At the ML-r2SCAN meta-GGA level, Ag as a dilute alloying solute in alpha-Ta shows a heat of solution from its element of 1.0 eV.

At the ML-r2SCAN meta-GGA level, CuInAl<sub>4</sub>S<sub>8</sub> (copper indium aluminum sulfide) (space group R3m) (remark: without LO-TO splitting) shows a highest zone-center phonon frequency of 457 cm-1.